A fitted model's guesses for possibly hypothetical materials (not simulated directly).

| Formula | Space group | Case | Functional | Result |
|---|---|---|---|---|
| YMgNpO6 | P-31c | at 300 K | ML-DFT-r2SCAN | isotope-pure lattice thermal conductivity (LTC) 5.2 W m⁻¹ K⁻¹ |
| YIrTeS2 | Pnma | - | ML-r2SCAN+rVV10 | lattice contribution to the thermal conductivity at 300 K (directional average, single isotope per element, r2SCAN + BTE) 3.4 W m⁻¹ K⁻¹ |
| Ba4PdO6 | R-3c | - | ML-DFT-r2SCAN | lattice contribution to the thermal conductivity at 300 K (directional average, single isotope per element, r2SCAN + BTE) 2.88 W m⁻¹ K⁻¹ |
| Al4Ge3O12 | Pmma | - | ML-DFT-r2SCAN | lattice contribution to the thermal conductivity at 300 K (directional average, single isotope per element, r2SCAN + BTE) 22.6 W m⁻¹ K⁻¹ |